1. amorphous Sc2O3/Ga2AsSb: ML-r2SCAN with hybrid band edges (remark: a learned potential made the glass; this method failed a lab check) conduction-edge offset (insulator minus the semiconductor) 2.39 eV